# Estimates from a network trained on simulations for known or invented materials

According to ML-r²SCAN+rVV10 with HSE06 band edges, the RuAl(110)/ML SnO junction (remark: this method failed a lab check) has an electron barrier height of 1.87 eV. At the ML-r²SCAN+rVV10 with HSE06 band edges level, monolayer PdSe2 on ZrN(100) (remark: this method failed a lab check) shows an electron barrier height of 0.93 eV. At the ML-r²SCAN+rVV10 with HSE06 band edges level, monolayer Bi2Te3 on Nb(100) (remark: this method failed a lab check) shows an electron barrier height of -0.55 eV. According to ML-r²SCAN+rVV10 with HSE06 band edges, the 1T-TaSe₂/ML GeS junction (remark: this method failed a lab check) has an electron barrier height of 1.81 eV.